Predictions of a model fitted to DFT for materials that may not exist (not calculations).

With ML-r²SCAN shifted to the HSE06 gap, we obtain for monoclinic AsBaF<sub>5</sub> (space group P2<sub>1</sub>/c, monoclinic) an α<sub>dir</sub>(589 nm) of 0.0 per μm.
Calculations on BiOCl (space group P4/nmm) (at 300 K) with ML-r²SCAN+rVV10 yield a median group velocity v<sub>g</sub> of the heat carriers of 2.02 km/s.
With ML-r2SCAN, we obtain for orthorhombic Pt<sub>5</sub>Si<sub>2</sub> (space group Immm, orthorhombic) an energy width ΔE of the hyperbolic window of 0.000 eV.
Calculations on rhombohedral CrKS<sub>3</sub> (space group R3m, rhombohedral) with ML-r²SCAN+U yield an estimated dE_g/d ln V of 1.59 eV.
Calculations on Mn3Cd3Ge2Se7O3 (space group I-4) (at 300 K) with ML-r2SCAN yield a lattice thermal diffusivity of 0.99 mm²/s.
With ML-r²SCAN+rVV10, we obtain for a film of cubic Cu (111) on orthorhombic CuTe (001) a shortest nearest-neighbor distance across the interface of 2.59 Å.
Calculations on FeCoC glass (atomic ratio Fe:Co:C = 47:26:27) with ML-r2SCAN (remark: a learned potential made the glass) yield a mean bond length ⟨d⟩ of 2.406 Å.
With ML-r²SCAN and HSE06, we obtain for trigonal CaF<sub>6</sub>MgNi (space group P-31c, trigonal) an infrared intensity I<sub>IR</sub> of the strongest IR-active phonon of 856 km/mol.